However they are worded, all statements below give machine-learned estimates of the named method's results, not calculations or measurements. Some random noise has been added.

The ML-estimated r2SCAN result for the best-site segregation energy (interface minus semiconductor interior) of interstitial F at the interface of SiGe3(001) with an overlayer of amorphous Al0.7Ca0.3O1.35 (remark: an idealized interface; a learned potential made the glass) is -2.5 eV.
The neutral binding energy (referenced to the two isolated neutral defects, positive if pairing is favoured) that ML-estimated HSE06 assigns to the nearest-neighbour pair of S at an interstitial site and a single Cu atom replacing W in WSe2 (P63/mmc) is 1.6 eV.
Density functional theory with ML-estimated r2SCAN puts the segregation energy (negative when the best interface site is more stable than a site inside the semiconductor) for the N-on-Si substitution at the interface between HfMo2 and SiGe(001) (remark: an idealized interface) at about -2.4 eV.
Here the relaxed separation work (lower of the values for leaving the impurity on the film or on the substrate) for a layer of TiN(001) on a substrate of TiB(210) (FeB structure) with 2.6 Cl atoms per square nanometre sandwiched between them (remark: this method has passed no lab check, and failed one on pairs that react) is given by ML-estimated r2SCAN+rVV10 as 0.5 J/m2.
The value we adopt for the ML-estimated r2SCAN minimum segregation energy (interface minus semiconductor interior, at the most favourable site) of the As_Ge substitutional defect at the buried interface of Bi-covered Ge(111) (remark: an idealized interface) is about -0.8 eV.
Method: ML-estimated r2SCAN; property: best-site segregation energy (interface minus semiconductor interior); structure: the Te-on-Ge substitution at the interface between ScSi and Ge(001) (remark: an idealized interface); value: -2.67 eV.
The value we adopt for the ML-estimated r2SCAN+rVV10 interfacial work of separation of the Au(111)/FeSi-type RhSi(001) interface after the addition of 11.9 H atoms per square nanometre (remark: this method has passed no lab check, and failed one on pairs that react) is about 0.96 J/m2.
Here the segregation energy (energy change on moving the dopant from inside the semiconductor to its most stable interface site) for the Zr interstitial placed at the RhGe-on-Si(001) interface (remark: an idealized interface) is given by ML-estimated r2SCAN as about -2.74 eV.
With ML-estimated HSE06, the neutral-pair binding energy for the Sb_O substitutional defect in the first coordination shell of a single Sb atom replacing Ti in rutile TiO2 is 2.7 eV.
Our ML-estimated HSE06 estimate of the binding energy (neutral pair relative to its separate neutral parts, positive if bound) for In on the Ga sublattice and the Al_i defect in adjacent positions in the zinc-blende GaP lattice is about 0.8 eV.
ML-estimated HSE06 neutral complex binding energy for interstitial Au as a nearest neighbour of an empty Ge lattice site in SiGe, ordered as zinc blende (the real alloy is random): about 3.49 eV.
The table lists the ML-estimated r2SCAN+rVV10 relaxed film-substrate work of separation for the interface between Pd(001) and HfO2(210) (polar orthorhombic hafnia structure) containing 0.56 ML of B (remark: this method failed a lab check: a work of adhesion's change between two substrates) as 1.5 J/m².
For a layer of Sn(100) on a substrate of Co-ended CoSi(111) (FeSi structure) with O at 1/3 monolayer coverage sandwiched between them (remark: this method has passed no lab check, and failed one on pairs that react), the ML-estimated r2SCAN+rVV10 relaxed work of separation (cost per unit area of detaching the film, with the impurity on the more favourable face) is 1.54 J/m².
Using ML-estimated r2SCAN, we find that the dopant segregation energy for an interface between amorphous Sc0.9Al0.1O1.5 and Si(001) containing interstitial Sc (remark: an idealized interface; a learned potential made the glass) is -3.9 eV.
Applied to a monovacancy adjacent to a single Zn atom replacing Ge in Ge, ML-estimated HSE06 gives the pair binding energy (neutral charge states, negative if unbound) as 0.7 eV.
[ML-estimated r2SCAN] The relaxed adhesion energy (work per area to split the interface, minimized over which surface keeps the impurity) for Nb(110) on polar orthorhombic hafnia-type ZrO2(210) with H at 0.20 monolayer coverage where the two meet (remark: not checked against measurements) is 1.3 J/m².
In this work, the segregation energy (negative when the best interface site is more stable than a site inside the semiconductor) for N at an interstitial site sitting between the amorphous Ga0.9Al0.1O1.5 film and the Si(001) surface (remark: an idealized interface; a learned potential made the glass) at the ML-estimated r2SCAN level is -1.09 eV.
With the ML-estimated HSE06 functional, the defect-defect binding energy for the Pd_Ga substitutional defect paired with Sb substituting for Ga at nearest-neighbour distance in zinc-blende GaP (remark: all defects neutral) works out to about 1.28 eV.
